A fitted model's guesses for real and hypothetical materials

[ML-r²SCAN+rVV10] Mn3SiO5 [C2]: estimated band gap Eg = 1.4 eV
[ML-r²SCAN+rVV10 with HSE06 band edges] cubic CdS(110)/rhombohedral CuGaO2(01-12) heterojunction: valence band offset Ev(CdS) − Ev(CuGaO2) = -0.6 eV